Approximate values from a learned model for real and hypothetical materials (not first-principles results)

Ni3GeSi5 (P-3m1) was studied in ML-r2SCAN+rVV10, where its estimated band gap equals 0.00 eV.
Within ML-PBEsol, the (017) surface of CuSe (Immm) is found to have a work function of 5.31 eV.
Within ML-HSE06 with spin-orbit coupling, AgVS3 (Cmcm) is found to have an estimated band gap of 0.18 eV.
Within ML-r2SCAN, Ba3SrGa6Sn8Ge2 (P4/mmm) is found to have a bulk modulus of 45.2 GPa.
Within ML-r2SCAN, the (01-12) face of LiCdF₃ (#161) is found to have a surface energy of 0.59 J/m2.
Within ML-r2SCAN, an isolated H impurity in metallic lead (Pb) (#141) is found to have a heat of solution from its element of 0.80 eV.
Within ML-RPBE, the (21-30) face of ScTiBr₂ (#194) is found to have an adsorption energy of Cl by RPBE of -1.71 eV.
Within ML-r2SCAN+rVV10, CaScCuN2Se (P-3m1) is found to have a bulk modulus of 115 GPa.
Within ML-r2SCAN, the (112) face of Sr₃In₂Bi₄ (#58) is found to have a surface energy of 0.47 J/m2.
glassy Hf₂₇.₇La₁₅.₆O₁₃.₁N₄₃.₇ was studied in ML-r2SCAN (remark: a learned potential made the glass), where its static dielectric constant equals 26.0.
Ca₂Au₄AlSn₃ (#115) was studied in ML-r2SCAN, where its estimated band gap equals 0.00 eV.
glassy bismuth silicon indium lanthanum oxide (Bi₀.₄₆Si₀.₃₁In₀.₁₃La₀.₁O₁.₆₅₅) was studied in ML-r2SCAN+rVV10 (remark: a learned potential made the glass), where its density equals 6.54 g/cm³.
the amorphous SiO₂/HfO₂ interface modified by an oxide layer of 75 at.% Li and 25 at.% Dy on a cation basis was studied in ML-r2SCAN (remark: a learned potential made the glass; this method failed a lab check; the HfO2 is largely crystalline), where its threshold shift equals -0.763 V.
Within ML-r2SCAN+rVV10, GeTeS (#46) (300 K) is found to have an isotopically pure lattice thermal conductivity of 1.26 W/(m K).
β-In0.25Ga1.75O3/β-AlIn0.25Ga0.75O3 on β-Al0.25In0.5Ga1.25O3(−201) was studied in an ML model of a dielectric-dependent hybrid + spin-orbit coupling (remark: this method failed a lab check), where its hole barrier from the first layer into the second equals 0.16 eV.
An isolated Zn impurity in indium metal (In) (#141) was studied in ML-r2SCAN, where its heat of solution from its element equals 0.37 eV.